Rough figures, taken from calculations and perturbed at random.

If approximate DFT (r2SCAN) is used for Zr in Pd at 850 K, the resulting solute segregation energy at the strongest trapping site is -0.33 eV.
What does approximate r2SCAN+rVV10 with HSE06 band edges give for the hole injection barrier of the VB2(10-12) [P6/mmm]/PbSe(100) [Fm-3m] interface (remark: this method failed a lab check: a barrier's change between two metals on one substrate)? 0.4 eV.
With approximate DFT (r2SCAN), the E(solute at interface) − E(solute in bulk Si0.75Ge0.25) for interstitial hydrogen at the interface of silicon grown on (001)-oriented Si0.75Ge0.25 (impurity sheet density 0.83×10¹⁴ cm⁻²) (remark: the alloy is an ordered stand-in) is about 0.0 eV.
For migration of the Zn_Au–Va_Au pair in gold (Au), we find the approximate DFT (r2SCAN) monovacancy formation energy to be 0.2 eV.
For Ni migration by the interstitial mechanism in InGaAs2 (P-4m2, ordered zinc-blende, charge 0), we find the approximate hybrid DFT (HSE06) three-dimensional migration energy to be 0.71 eV.
Applied to the Si–vacancy complex (Si_Al–Va_La) in rhombohedral perovskite lanthanum aluminium oxide, approximate PBE0 gives the (-/2-) CTL above the VBM as about 0.53 eV.
Going by approximate DFT (r2SCAN), the ΔE_c (Ge relative to Si) for the Ge/Si(001) heterojunction should be 0.31 eV.
In approximate r2SCAN (Ansatz, on VASP's structure), the n-SBH change associated with substitutional As on Si site 1 of plane 3, with 4 Si nearest neighbors, in sample 1 of an amorphous Mo0.33Si0.67 contact to Si is about -0.32 eV.
At the approximate r2SCAN+rVV10 with HSE06 band edges level, the ΔE_c (top layer relative to the bottom layer) for a PbFI/WSi2N4 heterobilayer is about -1.10 eV.
